{"compound": "orthorhombic Ag4S5SeTe2", "space_group": "Amm2, No. 38", "method": "ML-r²SCAN+rVV10", "imaginary part of the dielectric constant due to interband transitions at 2 eV": 7.5}